Output of a DFT surrogate for materials that may not exist (not first-principles results):

[ML-DFT (r2SCAN)] HfGe2/AlGaSb2(001): interface energy = 0.55 J/m^2
[ML-DFT (r2SCAN)] WIr3/AlGaSb2(001): interface energy = 0.82 J/m^2
[ML-DFT (r2SCAN)] Y3Au2/InAlAs2(001): interface energy = -1.18 J/m^2
[ML-DFT (r2SCAN)] Ti2Ga3 on α-Ga2O3(0001): interface energy = -0.52 J/m^2